Values estimated by a neural network for possibly hypothetical materials (not calculations).

Task: estimate the ML-r2SCAN with HSE06 band edges result for Ca2In on a β-Ga2O3(001) substrate (remark: this method failed a lab check).
Answer: electron barrier 0.0 eV

Task: estimate the ML-DFT (r2SCAN) result for Cl2 O5 (P21/c).
Answer: static dielectric constant 7

Task: estimate the ML-DFT (r2SCAN) result for a (2-1-13)-oriented surface of As1 Cs1 F6 (R-3) (from the bulk band edges).
Answer: ionization energy 9.8 eV

Q: What does ML-DFT (r2SCAN) give for the palladium bromide PdBr2 (P21/c)?
A: The static dielectric constant is 7.

Q: What does ML-DFT (r2SCAN) give for Rb2YLuU4O16 (P2/c)?
A: The bulk modulus is 88 GPa.

Task: estimate the ML-DFT (r2SCAN) result for ZrZn2 on a ZnS(110) substrate.
Answer: interface energy 0.2 J/m²

Task: estimate the ML-DFT (r2SCAN) result for intermetallic BaSrPt10 (Pmmm).
Answer: plasma frequency 4.6 eV

Task: estimate the ML model of the study of adsorption in HSE06 (starting from r2SCAN's structures) result for a (1 0 0)-oriented surface of lanthanum molybdenum oxide La2MoO6 (I41/acd).
Answer: adsorption energy of F by HSE06 1.0 eV

Q: What does ML-r2SCAN+rVV10 with HSE06 band edges give for F-43m CdSe(100) on Pm-3m BaSnO3(100)?
A: The valence offset (film less substrate) is 1.5 eV.

Task: estimate the ML-DFT (r2SCAN) result for intermetallic Mg3Au12Al (P4/mmm).
Answer: predicted band gap 0.0 eV

Task: estimate the ML-DFT (r2SCAN) result for Sr in dilute solid solution in Zn (P63/mmc).
Answer: heat of solution from its element 0.9 eV

Q: What does ML-r2SCAN+rVV10 with HSE06 band edges give for Te(10-10)/GeAsSe(001)?
A: The valence offset (film less substrate) is 1.4 eV.